Estimates, from a fitted model

Columns: ML-estimated low-frequency dielectric constant; ML-estimated band gap E_g [eV]; ML-estimated formation energy [eV/atom]
PrSn2IO9, 13.5 3.24 -1.8
Li3WO4, 13.8 3.21 -2.4
TbTaTiS6, 39.8 0.69 -1.5
CrFe3O6, 18.5 1.82 -1.9
CaTi2GeO6, 129 2.76 -3.0
Sr5V4O15, 10.3 3.34 -3.0
BaTi(HfS3)3 (P-6c2), 24.9 1.30 -1.8
Pr0.9016Er0.0784Sb0.81Te1.21, 24.1 0.41 -1.3
Ti0.17Mg0.83N, 12.9 2.59 -1.1
sodium dimolybdate, 8.6 3.50 -2.1
CsCr3.8Mo0.2O8, 14.8 1.21 -2.2
GdTiAsO6, 19.0 3.70 -2.8
CeTiVO6, 22.2 1.90 -3.2
K0.06Na2.94LiP2O7, 6.7 6.99 -2.6
Na3TmSi2O7, 7.7 5.93 -3.0
Ta0.96Nb0.04TiAlO6, 28.3 3.54 -3.2
LiCaVO4, 9.1 3.58 -2.8
ZrTa2CuO8, 30.4 2.24 -2.9
CsRbFeI4, 6.0 2.37 -1.2
ZnCr2H6C2O6, 6.1 3.46 -1.2
Eu2CoSi2O7, 9.0 2.81 -3.1
Ba3YTa3O12, 30.4 4.26 -3.4
NiTi2O5, 20.3 2.35 -2.8
MgTlCl3, 14.1 5.09 -1.8